Surrogate-model predictions

ML-r2SCAN+rVV10 run on I4/mcm W5Si3(110) on P3121 GeO2(10-11) (remark: this method failed a lab check: work of separation) finished: work of separation = 2.49 J/m²